Machine-learning estimates, not calculations

When a film of Hf$_{5}$Si$_{3}$(10$\bar{1}$1) on Ti$_{6}$Ge$_{5}$(011) is calculated with surrogate r2SCAN+rVV10, the interface separation energy is 4.1 J/m2. When Pm-3m YMg(111) on P63/mmc MoTe2(0001) is calculated with surrogate r2SCAN+rVV10 (remark: this method failed a lab check: work of separation), the interface separation energy is 1.1 J/m2. When a film of BiTi$_{8}$O$_{7}$(010) on TmTl(111) is calculated with surrogate r2SCAN+rVV10, the interface separation energy is 1.9 J/m2. When a film of Ga(001) on Cu(110) is calculated with surrogate r2SCAN+rVV10, the interface separation energy is 2.6 J/m2. We ran surrogate r2SCAN+rVV10 on a film of CoGe$_{2}$(110) on AgAlS$_{2}$(101) (remark: this method failed a lab check: work of separation) and found that its interface separation energy is 1.5 J/m2. We ran surrogate r2SCAN+rVV10 on a film of SiC(110) (F$\bar{4}$3m) on NaCl(100) and found that its interface separation energy is 0.5 J/m2. We ran surrogate r2SCAN+rVV10 on a film of TiAl$_{3}$(001) on Y$_{2}$C$_{3}$(100) and found that its interface separation energy is 2.6 J/m2. We ran surrogate r2SCAN+rVV10 on a film of TbHg(100) on La$_{2}$O$_{2}$Se(0001) (remark: this method failed a lab check: work of separation) and found that its interface separation energy is 1.6 J/m2. When a film of Bi$_{2}$SiO$_{5}$(100) on BeSe(110) is calculated with surrogate r2SCAN+rVV10, the interface separation energy is 1.3 J/m2. We ran surrogate r2SCAN+rVV10 on a film of V$_{3}$Ge(111) on NaTmS$_{2}$(0001) (remark: this method failed a lab check: work of separation) and found that its interface separation energy is 1.4 J/m2. We ran surrogate r2SCAN+rVV10 on Pnma NiSi(001) on Im-3m Ta(100) and found that its interface separation energy is 4.7 J/m2. We ran surrogate r2SCAN+rVV10 on I4/mcm Ni2B(211) on Pa-3 MgTe2(100) (remark: this method failed a lab check: work of separation) and found that its interface separation energy is 1.5 J/m2. When a film of MoP(10$\bar{1}$1) on Yb(110) is calculated with surrogate r2SCAN+rVV10, the interface separation energy is 2.4 J/m2. When a film of NdRhO$_{3}$(001) on SnO$_{2}$(101) is calculated with surrogate r2SCAN+rVV10, the interface separation energy is 2.1 J/m2. We ran surrogate r2SCAN+rVV10 on a film of Cu(100) on Ti$_{9}$Se$_{2}$(010) and found that its interface separation energy is 2.6 J/m2. When Ni(111) on PbO(001) is calculated with surrogate r2SCAN+rVV10 (remark: this method failed a lab check: a work of adhesion's change between two substrates), the work of interfacial separation per unit area is 1.1 J/m2. We ran surrogate r2SCAN+rVV10 on a film of Nb$_{5}$N$_{6}$(10$\bar{1}$0) on cubic C(110) (remark: this method failed a lab check: work of separation) and found that its interface separation energy is 4.5 J/m2. When a film of cubic La$_{2}$O$_{3}$(110) on TlBr(110) is calculated with surrogate r2SCAN+rVV10, the interface separation energy is 0.8 J/m2. We ran surrogate r2SCAN+rVV10 on P63/mmc Lu(10-11) on F-43m YNiSb(100) (remark: this method failed a lab check: work of separation) and found that its interface separation energy is 2.5 J/m2. We ran surrogate r2SCAN+rVV10 on a film of Au(100) on NdCd(110) and found that its interface separation energy is 2.9 J/m2. We ran surrogate r2SCAN+rVV10 on a film of Mg(10$\bar{1}$0) on Ru(10$\bar{1}$1) and found that its interface separation energy is 3.2 J/m2. We ran surrogate r2SCAN+rVV10 on a film of TiAl(110) on Ag$_{3}$Sn(100) and found that its interface separation energy is 2.3 J/m2. We ran surrogate r2SCAN+rVV10 on a film of K$_{3}$As(10$\bar{1}$0) on Li$_{2}$O(111) and found that its interface separation energy is 0.2 J/m2. When P6/mmm YGa2(10-11) on R-3m KErTe2(0001) is calculated with surrogate r2SCAN+rVV10 (remark: this method failed a lab check: work of separation), the interface separation energy is 0.3 J/m2. We ran surrogate r2SCAN+rVV10 on P21/c MoO2(010) on R-3c InF3(01-12) (remark: this method failed a lab check: work of separation) and found that its interface separation energy is 1.5 J/m2. We ran surrogate r2SCAN+rVV10 on a film of CoSi$_{2}$(111) on YB$_{2}$(10$\bar{1}$1) and found that its interface separation energy is 2.6 J/m2. When a film of Gd$_{2}$BiO$_{2}$(101) on BaAg$_{5}$(10$\bar{1}$0) is calculated with surrogate r2SCAN+rVV10, the interface separation energy is 1.3 J/m2. When a film of TmAu(100) on bcc W(110) is calculated with surrogate r2SCAN+rVV10, the interface separation energy is 3.5 J/m2. We ran surrogate r2SCAN+rVV10 on a film of YOF(0001) on MgCl$_{2}$(0001) and found that its interface separation energy is 0.3 J/m2. We ran surrogate r2SCAN+rVV10 on a film of perovskite CaSnO$_{3}$(100) on cubic GaN(110) and found that its interface separation energy is 2 J/m2. We ran surrogate r2SCAN+rVV10 on a film of Sc$_{2}$Si$_{2}$O$_{7}$(010) on ScPtSb(110) and found that its interface separation energy is 1.3 J/m2. We ran surrogate r2SCAN+rVV10 on a film of TiTc(110) on LuN(100) (remark: this method failed a lab check: work of separation) and found that its interface separation energy is 2 J/m2.